Formula & Symmetry & System & Theory & Remark & Result \\
\hline
monoclinic lithium metavanadate & P2₁/c, monoclinic & - & ML-r2SCAN & without LO-TO splitting & highest Γ-point phonon frequency 991 cm^-1 \\
P63/mcm Sc5Ge3(0001) on P4/mbm Ta3B2(100) & - & - & ML-r2SCAN+rVV10 & this method failed a lab check & interface separation energy 4.08 J/m^2 \\
cubic Co₂₁Sn₂B₆ & Fm3̄m, cubic & - & ML-r2SCAN & - & estimated band gap Eg 0.00 eV \\
amorphous yttrium zinc oxide (Zn/(Y+Zn) = 0.33) & - & - & ML-r2SCAN+rVV10 & a learned potential made the glass & energy of formation from the elements -3.16 eV atom⁻¹ \\
monoclinic BaCu₆Te₆S & P2, monoclinic & - & ML-r2SCAN & - & incompressibility 50.1 GPa \\
amorphous As-Ge-Te-Ga (39 at.% Ge, 12 at.% Te and 10 at.% Ga, balance As) & - & - & ML-r2SCAN+D3 & a learned potential made the glass & estimated electronic band gap ignoring tail states 1.26 eV \\
(Ba,Yb)Ox-inserted amorphous SiO₂/HfO₂ (inserted cations: 75% Ba, 25% Yb) & - & - & ML-r2SCAN & a learned potential made the glass; this method failed a lab check; the HfO2 is largely crystalline & threshold voltage shift -1.164 V \\
ScNi3 & Pm-3m & (110) surface & ML-r2SCAN+rVV10 & - & electron work function 4.05 eV \\